Machine-learning estimates, not calculations

NdZn(100) [Pm-3m] with a ZrB₁₂(100) [Fm-3m] overlayer; ML-r2SCAN+rVV10; work of separation: 3.77 J/m²
Pt(110) [Fm-3m] with a TmAu(100) [Pm-3m] overlayer; ML-r2SCAN+rVV10; work of separation: 5.12 J/m²
BeSe(110) [F-43m] with a MgCl₂(0001) [P-3m1] overlayer; ML-r2SCAN+rVV10; work of separation: 0.16 J/m²
R-3m RbHoO2(10-14) on P63/mmc MgMoN2(10-10); ML-r2SCAN+rVV10; work of separation: 1 J/m²
R-3m BaSiF6(10-10) on Fm-3m BaS(100); ML-r2SCAN+rVV10; work of separation: 0.31 J/m²
AlF₃(11-20) [R-3c] with a Si₂CN₄(100) [Aea2] overlayer; ML-r2SCAN+rVV10; work of separation: 1.28 J/m²
CaPtO₃(001) [Cmcm] with a Ta(100) [Im-3m] overlayer; ML-r2SCAN+rVV10 (remark: this method failed a lab check: work of separation); work of separation: 4.81 J/m²
VIr₃(111) [Pm-3m] with a DyH₂(110) [Fm-3m] overlayer; ML-r2SCAN+rVV10; work of separation: 2.88 J/m²